Estimates for ideal, clean interfaces

Task: estimate the estimated r²SCAN+rVV10 result for Heusler Co2FeSi(110) deposited on hexagonal Ta2AlC(0001).
Answer: work of separation 5.05 J/m²

Q: What does estimated r²SCAN+rVV10 give for Pnma PdSi(101) on P63/mcm Hf5Ge3(0001)?
A: The work of separation is 3.28 J/m².

Task: estimate the estimated r²SCAN+rVV10 result for A15 Nb3Au(100) deposited on cubic Nb3Ge(110).
Answer: work of separation 4.69 J/m²

Q: What does estimated r²SCAN+rVV10 give for tetragonal Ta3B2(100) deposited on antifluorite Ir2P(110)?
A: The work of separation is 4.87 J/m².

Task: estimate the estimated r²SCAN+rVV10 result for cubic PdCu3(110) deposited on monoclinic BiVO4(010) (remark: this method failed a lab check: work of separation).
Answer: work of separation 1.32 J/m²

Task: estimate the estimated r²SCAN+rVV10 result for Fmmm Cs2P3(001) on I4/mcm BaTe2(112).
Answer: work of separation 0.3 J/m²

Task: estimate the estimated r²SCAN+rVV10 result for WC-type MoP(0001) deposited on rhombohedral La4Ti3O12(0001) (remark: this method failed a lab check: work of separation).
Answer: work of separation 1.87 J/m²

Task: estimate the estimated r²SCAN+rVV10 result for trigonal HfTe2(0001) deposited on orthorhombic Pt2Ge3(001).
Answer: work of separation 0.57 J/m²